Estimated by a model fitted to DFT

monoclinic HfO2, complex of Sc in place of one Hf atom and Si substituting for O; ML-predicted HSE06; charge-neutral pair binding energy 3.08 eV
3C-SiC, Cl on C's site next to S on C's site; estimated HSE06; energy lowering upon pairing, Cl_C(+1) + S_C(+2) + e⁻ → Cl_C–S_C(+2) -0.28 eV